Estimated by a model fitted to DFT

formula, theory, remark, work per unit area to separate the interface into two free surfaces [J m⁻²]
Pm-3n Mo3Si(110) on Fm-3m ZrO2(111), ML-predicted r2SCAN+rVV10, this method failed a lab check: work of separation, 1.67
La (0001) (P63/mmc) grown on Li2O (111) (Fm-3m), ML-predicted r2SCAN+rVV10, this method failed a lab check: work of separation, 0.48
BaCO3 (100) (Pnma) grown on GeS (100) (Pnma), ML-predicted r2SCAN+rVV10, -, 0.37
R-3 Pd20Te7(11-20) on C2/m Al2O3(100), ML-predicted r2SCAN+rVV10, this method failed a lab check: work of separation, 0.56
RhSi (111) (P213) grown on Mo3Si (111) (Pm-3n), ML-predicted r2SCAN+rVV10, -, 5.06
Ir (111) (Fm-3m) grown on ZrN (100) (Fm-3m), ML-predicted r2SCAN+rVV10, -, 3.71
CeO2 (111) (Fm-3m) grown on MoS2 (0001) (P63/mmc), ML-predicted r2SCAN+rVV10, -, 0.41
Ac (111) (Fm-3m) grown on OsSi (100) (P213), ML-predicted r2SCAN+rVV10, this method failed a lab check: work of separation, 3.53